Surrogate-model predictions

{"formula": "m-HfO2", "case": "potassium interstitial beside tellurium in place of one oxygen atom", "xc": "ML-predicted HSE06", "binding energy (positive if they attract) (Te_O(0) + K_i(+1) → Te_O–K_i(+1)) [eV]": 0.29}
{"formula": "SiC", "sg": "P63mc", "case": "Mn migration by the vacancy mechanism, 4H, on C's site, paired with a vacancy of C, charge +2", "xc": "surrogate r2SCAN", "diffusion barrier [eV]": 5.07}